Estimated by a model fitted to DFT

Formula, Symmetry, Case, Functional, Remark, Result
zinc-blende ZnSe, F-43m, Ba on Zn's site next to a vacancy of Se, ML-predicted HSE06, shallow levels aren't counted, transition level above valence band (0/-2) 2.4 eV
HfSiO4, "I41/amd, #141", Si on the Hf site complexed with Sc on the Hf site, estimated HSE06, shallow levels aren't counted, transition level above valence band (-2/-3) 5.73 eV
2H-MoS2, -, Cu interstitial complexed with Ti on the Mo site, estimated HSE06, shallow levels aren't counted, transition level above valence band (0/-1) 0.2 eV
diamond (C), -, substitutional Y atom complexed with a substitutional Be atom, ML-HSE06, shallow levels aren't counted, transition level above valence band (+1/0) 1.47 eV
wurtzite ZnO, "P63mc, #186", native Zn interstitial complexed with Ti on the Zn site, surrogate HSE06, shallow levels aren't counted, transition level above valence band (+4/+3) 1.42 eV
InGaZnO4, "P2/m, #10", "Na on the Ga site complexed with Hf on the Ga site, ordered mixed crystal", ML-estimated HSE06, shallow levels aren't counted, transition level above valence band (+1/0) 0.43 eV
HfZrO4, "Pc, #7", "W on the Zr site complexed with Al on the Hf site, ordered mixed crystal", ML-estimated HSE06, shallow levels aren't counted, transition level above valence band (+2/+1) 0.69 eV
wurtzite BeO, -, Na interstitial complexed with N on the O site, surrogate HSE06, shallow levels aren't counted, transition level above valence band (0/-2) 9.12 eV